## Sr3Ca2Pt3In (Amm2, No. 38)
ML-r2SCAN results
mean atomic volume: 27 Å³/atom